These notes report only estimates from a machine-learned model of what the named methods would give, not calculations or measurements. Some random noise has been added.

ML-estimated r²SCAN impurity-modified work of separation for the interface between Nb(110) and TiN(110) (rock salt type) containing Cl at an areal density of 3.4 nm^-2 (remark: not checked against measurements): 1.20 J/m².
For the vacancy-centred CV cluster in Si-I with a single Sc interstitial attached, the sequential binding energy (energy with which the preformed neutral cluster holds one further neutral interstitial) expected from ML-estimated HSE06 is 4.64 eV.
The entry for S on the O site next to Bi on the Ga site (S_{O}–Bi_{Ga}) in beta-Ga2O3 (C2/m, no. 12) records the ML-estimated HSE06 association energy (positive if bound) for neutral defects as -0.3 eV.
Checked the ML-estimated HSE06 binding energy (positive if they attract) (between neutral defects) for Ag on Si's site next to interstitial Li in diamond cubic Si (Fd-3m) and got about 1.0 eV.
Q: What is the ML-estimated HSE06 pair binding strength (energy by which the neutral pair lies below its separate neutral constituents) for the nearest-neighbour configuration of an added Ta atom on top of the layer and a single Co adatom in monolayer WSe2? A: about 2.7 eV.
Question: For HfO2(101) (tetragonal zirconia structure) covered first with F impurities at 4.5e14 cm⁻² and then with TiN(001) (remark: not checked against measurements), what is the relaxed film-substrate work of separation in ML-estimated r²SCAN? Answer: 1.2 J/m².
Modelling an interstitial Cl atom added to a monovacancy with four In substituted in its first shell in diamond cubic Si (Fd-3m) with ML-estimated HSE06, one finds that the neutral-interstitial binding energy is 3.46 eV.
ML-estimated r²SCAN bulk-to-interface transfer energy (dopant energy at the best interface site minus that in the semiconductor) for vanadium at an interstitial site at the boundary between Si(100) and a film of PtGe (remark: an idealized interface): about -2.0 eV.
